Learned estimates of DFT results for possibly hypothetical materials

[ML-r2SCAN+U+rVV10] orthorhombic Ti2I2BrCl [Pmn21, No. 31] (remark: without LO-TO splitting): highest optical phonon frequency at Γ = 273 1/cm
[ML-r2SCAN+U] triclinic Ca5TlGe9O24 [P1, No. 1] (remark: without LO-TO splitting): highest optical phonon frequency at Γ = 860 1/cm
[ML-r²SCAN] hexagonal GaCrAlO6 [P63mc, No. 186] (remark: without LO-TO splitting): highest optical phonon frequency at Γ = 901 1/cm
[ML-r2SCAN+U] monoclinic Nb2MnO6 [C2/m, No. 12] (remark: without LO-TO splitting): highest optical phonon frequency at Γ = 842 1/cm
[ML-r2SCANh] orthorhombic InCuBa2S4 [Pna21, No. 33] (remark: without LO-TO splitting): highest optical phonon frequency at Γ = 346 1/cm
[ML-r2SCANh] tetragonal AuFeRbBrO6 [P-4, No. 81] (remark: without LO-TO splitting): highest optical phonon frequency at Γ = 822 1/cm
[ML-r2SCAN+U] Ge3WO8 [P63mc] (remark: without LO-TO splitting): highest optical phonon frequency at Γ = 909 1/cm
[ML-r2SCAN+rVV10] hexagonal Ba9Nb2Cs3 [P63/mmc, No. 194] (remark: without LO-TO splitting): highest optical phonon frequency at Γ = 169 1/cm
[ML-r²SCAN] triclinic Al4InAs5 [P-1, No. 2] (remark: without LO-TO splitting): highest optical phonon frequency at Γ = 376 1/cm
[ML-r²SCAN] orthorhombic Sr3BCNBr2 [Pnma, No. 62] (remark: without LO-TO splitting): highest optical phonon frequency at Γ = 1707 1/cm
[ML-r2SCAN+rVV10] triclinic Mo3Se4O2 [P-1, No. 2] (remark: without LO-TO splitting): highest optical phonon frequency at Γ = 622 1/cm
[ML-r2SCANh] orthorhombic Sn2ZnO5 [Cmcm, No. 63] (remark: without LO-TO splitting): highest optical phonon frequency at Γ = 755 1/cm
[ML-r²SCAN] monoclinic Mo2Cr2VSrS8 [P21, No. 4] (remark: without LO-TO splitting): highest optical phonon frequency at Γ = 419 1/cm
[ML-r²SCAN] Lu2P2O7 [C2/c] (remark: without LO-TO splitting): highest optical phonon frequency at Γ = 1137 1/cm
[ML-r²SCAN] monoclinic Fe2Ba2As2N [C2/m, No. 12] (remark: without LO-TO splitting): highest optical phonon frequency at Γ = 615 1/cm
[ML-r2SCAN+U] SrMnPtO4 [Pnma] (remark: without LO-TO splitting): highest optical phonon frequency at Γ = 673 1/cm
[ML-r2SCAN+U] MgAlSn(PO4)3 [R3c] (remark: without LO-TO splitting): highest optical phonon frequency at Γ = 1254 1/cm
[ML-r²SCAN] BiLaO2 [Cmcm] (remark: without LO-TO splitting): highest optical phonon frequency at Γ = 493 1/cm
[ML-r²SCAN] orthorhombic PbMgO3 [Cmmm, No. 65] (remark: without LO-TO splitting): highest optical phonon frequency at Γ = 614 1/cm
[ML-r²SCAN] monoclinic CuHo2S4 [P21/c, No. 14] (remark: without LO-TO splitting): highest optical phonon frequency at Γ = 379 1/cm
[ML-r²SCAN] Sr8Hf3Ge5O24 [P4/m] (remark: without LO-TO splitting): highest optical phonon frequency at Γ = 851 1/cm
[ML-r²SCAN] cubic PtVSb [F-43m, No. 216] (remark: without LO-TO splitting): highest optical phonon frequency at Γ = 208 1/cm
[ML-r²SCAN] SbOs3O4 [P4/m] (remark: without LO-TO splitting): highest optical phonon frequency at Γ = 692 1/cm
[ML-r2SCAN+rVV10] AgPSe4 [C2/c] (remark: without LO-TO splitting): highest optical phonon frequency at Γ = 453 1/cm
[ML-r²SCAN] trigonal Ca2HfSiN4 [P-3m1, No. 164] (remark: without LO-TO splitting): highest optical phonon frequency at Γ = 841 1/cm
[ML-r2SCAN+rVV10] K4HgSb2 [R-3m] (remark: without LO-TO splitting): highest optical phonon frequency at Γ = 198 1/cm
[ML-r²SCAN] cubic Nb3TiRb3SeO13 [Fd-3m, No. 227] (remark: without LO-TO splitting): highest optical phonon frequency at Γ = 891 1/cm
[ML-r²SCAN] orthorhombic Au2Pd3B [Immm, No. 71] (remark: without LO-TO splitting): highest optical phonon frequency at Γ = 530 1/cm
[ML-r²SCAN] RbYbSiSe4 [P21] (remark: without LO-TO splitting): highest optical phonon frequency at Γ = 440 1/cm
[ML-r2SCANh] KNbO3 [I-43m] (remark: without LO-TO splitting): highest optical phonon frequency at Γ = 833 1/cm
[ML-r²SCAN] monoclinic AlTh4As3 [P2/c, No. 13] (remark: without LO-TO splitting): highest optical phonon frequency at Γ = 241 1/cm
[ML-r2SCAN+rVV10] MgCd2PdSe4 [I-4] (remark: without LO-TO splitting): highest optical phonon frequency at Γ = 281 1/cm